formula  symmetry  system  functional  remark  result
ordered MgSe₀.₈₇₅S₀.₁₂₅  #216  S and Se on each other's sites, charge: 0  ML-r2SCAN meta-GGA  -  energy cost of swapping two nearby atoms 0.02 eV
NaZr₂AsSn₂  #166  (0001) surface plane  ML-r2SCAN+rVV10  -  work function φ 2.19 eV
Cr₄Hf₃Hg₂B₁₂  #164  (0001) surface plane  an ML model of the study of adsorption in HSE06+D4 (starting from r2SCAN's structures)  -  adsorption energy ΔE_O calculated with HSE06+D4 2.48 eV
CaSiAsP  #24  Te incorporated on the As sublattice, in the growth regime where the defect forms most readily  ML-r2SCAN with HSE06 band edges  further charges may be stable  formation energy (EF = Eg/2) 1.48 eV